KNaTe [Pnma], Sr on the K site, in the growth that favours it most
functional: ML-r2SCAN+rVV10 with HSE06 band edges
remark: further charges may be stable
E_form (EF at midgap): -0.47 eV

Pt2Si on GaN(0001)
functional: ML-r2SCAN
interfacial energy γ: 1.31 J/m²

amorphous Ag50Y45Al5 oxide
functional: ML-r2SCAN+rVV10
remark: a learned potential made the glass
E-modulus: 81 GPa

LaAg3Zn2 [P6/mmm], neutral Ag vacancy defect, Ag-rich
functional: ML-r2SCAN
E_form: 0.83 eV

ScHf2Zr3N6 [C2/m], (100) slab
functional: ML-r2SCAN
work function φ: 2.02 eV

fluorite-type RaF2
functional: ML-r2SCAN
remark: without LO-TO splitting
ω_max(Γ): 229 1/cm

Dy on a ZnO(000-1) substrate
functional: ML-r2SCAN
interfacial energy γ: -7.10 J/m²

Cu(111) coating on Sr-terminated SrVO3(001)
functional: ML-r2SCAN+rVV10
remark: this method failed a lab check
separation work: 1.05 J/m²

US2Cl2 [C2/m]
functional: ML-r2SCAN+rVV10
conduction-band effective mass: 17.4 m₀

YAg(SeO4)2 [P21/m]
functional: ML-r2SCAN
remark: without LO-TO splitting
ω_max(Γ): 938 1/cm

a-Zr0.15Te0.85
functional: ML-r2SCAN+rVV10
remark: a learned potential made the glass
formation energy: -0.14 eV per atom

Co2MnSi(110) (Fm-3m) on top of BaPd(010) (Cmcm)
functional: ML-r2SCAN+rVV10
remark: this method failed a lab check
ideal work of separation (W_sep): 1.55 J/m²

SrO [P63mc], (10-12) slab, from the bulk band edges
functional: ML-HSE06
valence band maximum below the vacuum level: 4.00 eV

BaSr3Ga10PtO21 [P-3]
functional: ML-r2SCAN
conduction-band effective mass: 1.46 m₀

Li3InP2 [Cmce]
functional: ML-HSE06 with spin-orbit coupling where it matters, over all directions
conduction-band effective mass: 0.40 m₀

amorphous La63Mg15Sc14Si8 oxide
functional: ML-r2SCAN+rVV10
remark: a learned potential made the glass
formation energy: -3.56 eV per atom